# Learned estimates of DFT results for possibly hypothetical materials (not simulated directly)

We ran ML-DFT (r2SCAN) on SrMgZn₂Ge₂ [P3̄m1] and found that its free-carrier plasma frequency is 2.38 eV.
When LiRhBi₂ [I2₁2₁2₁] is calculated with ML-DFT (r2SCAN), the free-carrier plasma frequency is 2.53 eV.
When Dy₂Rh₃Si [R3̄m] is calculated with ML-r²SCAN, from the Fermi surface, the average plasma frequency is 4.55 eV.
We ran ML-DFT (r2SCAN) on CaMg₄ScAl₅Ga₅ [P4̄m2] and found that its free-carrier plasma frequency is 4.42 eV.
We ran ML-DFT (r2SCAN) on LaCaSiGa [F-43m] and found that its free-carrier plasma frequency is 4.40 eV.
When MgGa₅PtRh₂Pb [P4/mmm] is calculated with ML-DFT (r2SCAN), the free-carrier plasma frequency is 5.22 eV.
When La9GaAg8Au [P4mm] is calculated with ML-DFT (r2SCAN), the free-carrier plasma frequency is 3.41 eV.
We ran ML-DFT (r2SCAN) on V₆BP₂ [C2/m] and found that its free-carrier plasma frequency is 3.39 eV.
We ran ML-DFT (r2SCAN) on Zr₂NiSi₃ [Fmmm] and found that its free-carrier plasma frequency is 2.25 eV.
When Rh₂ZnIn [Fm3̄m] is calculated with ML-DFT (r2SCAN), the free-carrier plasma frequency is 5.76 eV.
When Tc₃NiMo₆Pd₂ [C2/m] is calculated with ML-DFT (r2SCAN), the free-carrier plasma frequency is 3.96 eV.
We ran ML-DFT (r2SCAN) on W₃Cr₃B₄ [Amm2] and found that its free-carrier plasma frequency is 3.15 eV.